Predictions of a model fitted to DFT for materials that may not exist (not first-principles results)

[ML-DFT (r2SCAN)] La4Zn2Al (space group R-3m, No. 166): bulk elastic modulus = 40.9 GPa
[ML-r2SCAN+rVV10] MgLa3Si2 (space group Cmcm): predicted electronic band gap = 0.00 eV
[ML-r2SCAN+U+rVV10 and HSE06] C2H14F2W2N2O10S2 (space group P-1, No. 2): static relative permittivity = 5.42
[ML-r2SCAN+rVV10] CsUMo2PdW6S31 (space group Cmcm): me* = 8.7 m_e
[ML-r2SCAN with HSE06's shift] amorphous Si0.49Al0.29Hf0.22O1.86 (remark: a learned potential made the glass; this method failed a lab check): predicted Tauc band gap = 6.16 eV
[ML-DFT (r2SCAN)] ordered Sn0.25Ge0.75Te(100) slab (space group Pm-3m, No. 221): IP = 4.27 eV
[ML-r2SCAN+rVV10 with HSE06 band edges] CuPd(110) on MgTiO3(10−14) (ilmenite structure): n-type barrier height = 1.49 eV
[ML-DFT (r2SCAN)] film of Re on Si(110), with Ge segregated at the interface: interface energy per unit area = 0.94 J/m^2
[ML-r2SCAN with HSE06's shift] amorphous Cu41B31Si28 oxide (remark: a learned potential made the glass; this method failed a lab check): predicted Tauc band gap = 4.37 eV
[ML-DFT (r2SCAN)] a-HfO2/crystalline TaNb interface, with 7 O/nm² at the interface (remark: a learned potential made the glass; this method failed a lab check): effective work function (EWF) = 3.98 eV
[ML-TASK] PdGeS (space group Pca21, No. 29): predicted electronic band gap = 0.53 eV
[ML-DFT (r2SCAN)] RbTlMo2O8 (space group P-3m1, No. 164), at T = 300 K: isotope-pure lattice thermal conductivity (LTC) = 0.97 W/(m·K)